- tin (I4_1/amd), dilute Bi impurity: ML-DFT (r2SCAN) heat of solution from its element 0.2 eV
- film of Pt(111) (Fm-3m) on Ag2O(100) (Pn-3m): ML-r2SCAN+rVV10 with HSE06 band edges (remark: this method failed a lab check) electron barrier 0.3 eV
- Ce2PTeN (P-3m1): ML-DFT (r2SCAN) predicted band gap 0.5 eV
- silver hexafluorotitanate (P-1): ML-r2SCAN+U (remark: without LO-TO splitting) highest zone-center phonon frequency 622 cm⁻¹
- Al2 Mg2 O5 (Imma), Cl_O center, in the growth that favours it most: ML-r2SCAN with HSE06 band edges (remark: further charges may be stable) formation energy with Fermi level in mid gap 1.7 eV
- melt-quenched amorphous Al-La-Si-O (cation ratio Al:La:Si = 47:35:18): an ML model of a learned potential density 4.2 g/cm³
- Ba3 Bi2 O8 (01-12) (R-3m), from the bulk band edges: ML-r2SCAN+U ionization potential 5.9 eV
- SrY2PtO6 (P-1): ML-GW (G0W0 from r2SCAN) predicted band gap 4.1 eV
- C12H8N4InO2 (P2_1/c): ML-r2SCAN+rVV10 hole mass 7 m_e
- YPSe3S (P-1), Zr on Y's site: ML-r2SCAN+rVV10 with HSE06 band edges (remark: further charges may be stable) transition level above valence band (+1/0) 1.6 eV
- B1 Co2 P1 Se6 (P1): ML-DFT (LDA) formation energy -0.2 eV per atom
- Ag1 In5 Pt4 (P4/mmm): ML-DFT (r2SCAN) formation energy -0.4 eV per atom
- Ge1 O3 (001) (P2_1/m): ML-DFT (r2SCAN) surface energy 0.1 J/m²
- KGe2NS2 (P-3m1): ML-DFT (r2SCAN) predicted band gap 1.5 eV
- As2 Ce1 O6 Tl2 (R-3c): ML-r2SCAN+rVV10 hole mass 2.1 m_e
- FeCu2Au7 (P4/mnc), (100) surface: ML-DFT (r2SCAN) work function 4.9 eV
- Cu1 In1 Se4 Sn1 (I-4), Ni_i center: an ML model of the study of a defect (r2SCAN, against HSE06's band edges) (remark: further charges may be stable) defect's formation energy in mid-gap, under the growth that favours it 1.1 eV
- Bi0.5Y0.5ScO3/LaSc0.5Al0.5O3 heterojunction, strained to Sr0.5Ca0.5Zr0.5Ti0.5O3 (001): an ML model of a dielectric-dependent hybrid + spin-orbit coupling (remark: this method failed a lab check) hole barrier from the first layer into the second 1.0 eV
- SiAs3P4Ir4 (P2/c), P and Ir on each other's sites, charge: 0: ML-DFT (r2SCAN) energy to exchange two nearby atoms 3.5 eV
- Zr0.9Nd0.1O1.95 on 4H-SiC: ML-r2SCAN with hybrid band edges (remark: a learned potential made the glass; this method failed a lab check; 4f levels left out) electron barrier 0.3 eV
- IrSb deposited on HfO2: ML-DFT (r2SCAN) (remark: a learned potential made the glass) unrelaxed work of separation 0.2 J/m²
- RhSeBr (F-43m): ML-hybrid DFT (HSE06) predicted band gap 1.8 eV
- MgAg(110) (Pm-3m) grown on Sr3GaN3(0001) (P6_3/m): ML-r2SCAN+rVV10 (remark: this method failed a lab check) work of separation 1.1 J/m²
- Ge1 Hf2 N4 (Cmcm): ML-r2SCAN+rVV10 bulk modulus 236 GPa